Provenance: each value below was estimated by a machine-learned model emulating the named method, and none was calculated or measured. Some random noise has been added.

In the case of the N interstitial at the Ge(111) face beneath a layer of PtGe2 (CaCl2 type) (remark: an idealized interface), the segregation energy (best interface site versus semiconductor bulk, negative values favour pile-up) from ML-predicted r2SCAN is about -1.9 eV.
We report the ML-predicted HSE06 pair stabilization energy (energy saved by combining two neutral defects into a neutral complex) for N on the O sublattice next to Zr occupying one Al site in Al2O3 (R-3c) as 5.28 eV.
The short answer is that the ML-predicted r2SCAN minimum segregation energy (interface minus semiconductor interior, at the most favourable site) for the N interstitial sitting between the Al (fcc) film and the Si(110) surface (remark: an idealized interface) is about -2.0 eV.
ML-predicted HSE06 pair dissociation energy (energy needed to split the neutral pair into isolated neutral defects) for the nearest-neighbour pair of an interstitial Fe atom and the F-on-Sb substitution in GaSb (F-43m): about 1.80 eV.
